Estimated by a model fitted to DFT

surrogate HSE06 hybrid DFT predicts that a zinc-for-carbon substitution next to a vanadium-for-silicon substitution in 4H-silicon carbide has an association energy ((vanadium_{Si}–Zn_{C})^-1 formed from vanadium_{Si}^0 + Zn_{C}^-1, > 0 is attractive) of 1.7 eV.
ML-estimated HSE06 predicts that Be on Hf's site next to P on O's site in monoclinic HfO2 (remark: shallow levels aren't counted) has a transition level above valence band (+5/+3) of 1.36 eV.
ML-predicted HSE06 gives a nearest-neighbor pair of a V_O vacancy and substitutional Be on the Zr sublattice in monoclinic ZrO2 a defect-pair binding energy for Be_Zr(-2) + v_O(+1) → Be_Zr–v_O(-1) of 1.12 eV.
ML-estimated HSE06 predicts that Ca on the Al sublattice immediately neighbouring the Sr-on-Al substitution in sapphire (Al2O3) has a binding energy (attraction positive) for Ca_Al(0) + Sr_Al(0) → Ca_Al–Sr_Al(0) of 0.93 eV.